# Learned estimates of DFT results for materials that may not exist

According to ML-r2SCAN meta-GGA, monoclinic GdGaHf2O7 (space group P21/c, #14) (temperature: 300 K) has a heat capacity weighted anharmonic linewidth percent of frequency of 2.54.

According to ML-r2SCAN shifted to the HSE06 gap, orthorhombic Sr3Mo2N6 (space group Imm2, #44) has a refractive index at 589 nm of 2.87.